Approximate values: calculated results with some random noise added.

The interface segregation energy with respect to a bulk-like site in In0.5Ga0.5P that approximate r2SCAN assigns to the O-on-As or O-on-P substitutional defect at the interface of In0.5Ga0.5P on (001) GaAs (at a coverage of 1.56 × 10¹⁴ atoms cm⁻²) is about -0.01 eV.
For O in place of As at the interface of Al0.5Ga0.5As on GaAs(001) (1.56×10¹⁴ per cm²), the ΔE vs. main interface site (As site, GaAs atomic layer 1) expected from approximate r2SCAN is about 0.61 eV.
Checked the approximate HSE06 metastable trap level E_t − E_v (-/2-) for a C–Si defect pair (C(O)–Si(Zr)) in monoclinic ZrO2 (P2_1/c) and got about 3.17 eV.
In approximate r2SCAN, the E_seg at the most stable site associated with the Cu host with Rh solute at T = 750 K is -0.44 eV.
For the Be-on-Al or Be-on-Ga substitutional defect at the interface of AlAs on (001) GaAs (at a coverage of 1.56 × 10¹⁴ atoms cm⁻²), approximate r2SCAN gives the ΔE for solute transfer (bulk GaAs → bulk AlAs) as 0.43 eV.
The approximate r2SCAN number for the migration barrier height along [0 0 1] of Be(i) diffusion in rutile GeO2 (2+ charge state) is about 0.78 eV.
[approximate HSE06] The conduction band offset of Ge with respect to Si for the Ge/Si(111) interface is 0.34 eV.
When a Cl–N defect pair (Cl(Se)–N(Se)) in 2H-WSe2 is treated with approximate HSE06, the pairing energy (neutral defects, positive if bound) is about 1.4 eV.
